Estimates from a network trained on simulations for known or invented materials (not simulated directly)

crystal & symmetry & theory & remark & result \\
\hline
NaAgSiS$_3$ & P2$_1$ & ML-r2SCAN+rVV10 & - & shear modulus 12.7 GPa \\
AlNbO4 & C2221 & ML-r²SCAN & - & electronic permittivity 2.72 \\
CeHgGe2WO10 & F-43m & ML-r²SCAN & without LO-TO splitting & highest zone-center phonon frequency 879 cm⁻¹ \\
amorphous In50Sn31Si19 oxide & - & ML-r²SCAN & a learned potential made the glass & static dielectric constant 13.2 \\